Estimates for ideal, clean interfaces

estimated r²SCAN+rVV10 run on P-4m2 Si3Ge(110) [diamond structure (100)] on R-3m Ba3As2O8(01-12) finished: separation work = 1.32 J m⁻²
estimated r²SCAN+rVV10 run on RuAl(111)/HoMg(100) junction finished: separation work = 4.1 J m⁻²
estimated r²SCAN+rVV10 run on VTc(100)/FeB(110) junction finished: separation work = 5.61 J m⁻²
estimated r²SCAN+rVV10 run on TbTe(100)/Zr9S2(001) junction finished: separation work = 1.75 J m⁻²
estimated r²SCAN+rVV10 run on Fm-3m TiN(100) on I-42d AgAlTe2(110) (remark: this method failed a lab check: work of separation) finished: separation work = 0.66 J m⁻²
estimated r²SCAN+rVV10 run on Fm-3m LaSe(100) on Cmcm VB(010) finished: separation work = 2.08 J m⁻²
estimated r²SCAN+rVV10 run on B(01-12)/BeSe(110) junction finished: separation work = 1.53 J m⁻²
estimated r²SCAN+rVV10 run on SrCaSi(001)/LaNbO4(010) junction finished: separation work = 0.74 J m⁻²
estimated r²SCAN+rVV10 run on WC(10-10)/tetragonal PbTiO3(100) junction (remark: this method failed a lab check: work of separation) finished: separation work = 1.39 J m⁻²
estimated r²SCAN+rVV10 run on YSe(100)/tetragonal GeO2(100) junction (remark: this method failed a lab check: work of separation) finished: separation work = 2.31 J m⁻²
estimated r²SCAN+rVV10 run on MgGeAs2(001)/SrF2(110) junction finished: separation work = 0.48 J m⁻²
estimated r²SCAN+rVV10 run on TaMoN(001)/Nb3B4(001) junction finished: separation work = 2.59 J m⁻²
estimated r²SCAN+rVV10 run on AuSn(10-10)/SrPd5(10-10) junction finished: separation work = 3.23 J m⁻²
estimated r²SCAN+rVV10 run on ZnSe(100)/NdSF(001) junction finished: separation work = 0.87 J m⁻²
estimated r²SCAN+rVV10 run on Pt(110)/LaLuO3(100) junction (remark: this method failed a lab check: work of separation) finished: separation work = 1.89 J m⁻²
estimated r²SCAN+rVV10 run on LiGa(110)/Ga(111) junction finished: separation work = 1.51 J m⁻²
estimated r²SCAN+rVV10 run on Li3As(10-10)/BeO(10-10) junction finished: separation work = 0.71 J m⁻²
estimated r²SCAN+rVV10 run on Rh(001) on a Li-terminated LiAlO2(101) (γ-LiAlO2 type) substrate (remark: this method failed a lab check: a work of adhesion's change between two substrates) finished: ideal work of separation (W_sep) = 0.98 J m⁻²
estimated r²SCAN+rVV10 run on rhombohedral LaAlO3(10-14)/BeSe(110) junction finished: separation work = 1.88 J m⁻²
estimated r²SCAN+rVV10 run on Ti2O3(11-20)/hexagonal CdSe(10-10) junction (remark: this method failed a lab check: work of separation) finished: separation work = 0.63 J m⁻²
estimated r²SCAN+rVV10 run on GaSb(111)A/AlSb(111)B junction finished: separation work = 2.08 J m⁻²
estimated r²SCAN+rVV10 run on ZrB12(110)/Ta2AlC(0001) junction finished: separation work = 5.3 J m⁻²
estimated r²SCAN+rVV10 run on CdZnTe2(001) [zincblende (100)]/Ba2PdF6(100) junction finished: separation work = 0.89 J m⁻²
estimated r²SCAN+rVV10 run on CuInTe2(103)/BP(110) junction finished: separation work = 0.87 J m⁻²
estimated r²SCAN+rVV10 run on BaPd(111)/YB4(110) junction finished: separation work = 2.94 J m⁻²
estimated r²SCAN+rVV10 run on TaSi2(0001)/Sr(0001) junction finished: separation work = 1.97 J m⁻²
estimated r²SCAN+rVV10 run on Ta2C(01-11)/Zr5Ge3(10-10) junction finished: separation work = 3.6 J m⁻²
estimated r²SCAN+rVV10 run on Immm V3B4(110) on Cmce Ga(001) finished: separation work = 2.64 J m⁻²
estimated r²SCAN+rVV10 run on I4/mmm WSi2(101) on Pm-3n V3Ge(100) finished: separation work = 4.03 J m⁻²
estimated r²SCAN+rVV10 run on Al(001) on a Ta3N5(110) (pseudobrookite type) substrate (remark: this method failed its lab check) finished: ideal work of separation (W_sep) = 1.38 J m⁻²
estimated r²SCAN+rVV10 run on P42/n Nb3Si(100) on Immm Rb2PtS2(001) (remark: this method failed a lab check: work of separation) finished: separation work = 0.85 J m⁻²
estimated r²SCAN+rVV10 run on Ni(111) on KBr(110) (rock salt structure) (remark: this method failed a lab check: a work of adhesion's change between two substrates) finished: ideal work of separation (W_sep) = 0.52 J m⁻²